Predictions of a model fitted to DFT (not first-principles results):

IrRu2V (space group P4/mmm); ML-r²SCAN; cohesive energy: 6.39 eV/atom